Calculated results with some random noise added

Crystal; Symmetry; Case; Method; Remark; Result
theta-Al₂O₃; -; vacancy-F pair (V_{O}–F_{O}); approximate HSE06 hybrid DFT; -; (0/-) thermodynamic transition level above the valence band edge 6.28 eV
baddeleyite-type HfO₂; -; N-Al pair (N_{O}–Al_{Hf}); approximate HSE06 hybrid DFT; -; pairing energy (positive means attraction) for Al_{Hf}′ + N_{O}•••• -> (Al_{Hf}–N_{O})••• 2.96 eV
4H-SiC; -; C-P pair (Cᵢ–P_{Si}); approximate HSE06 hybrid DFT; -; pairing energy (positive means attraction) for P_{Si}• + Cᵢ′′ -> (P_{Si}–Cᵢ)′ 1.97 eV
Si; -; N-Au pair (N_{Si}–Au_{Si}); approximate HSE06 hybrid DFT; -; pairing energy (positive means attraction) for neutral pair from neutral constituents 1.86 eV
HfZrO4; Pc; vacancy of Zr next to interstitial H, an ordered alloy; approximate HSE06 hybrid DFT; "the host may rearrange around v_Zr–H_i(0); the host may rearrange around v_Zr(-1); v_Zr can rearrange into a lower defect"; pairing energy (positive means attraction) for V_{Zr}′ + Hᵢ• -> (V_{Zr}–Hᵢ)× 1.33 eV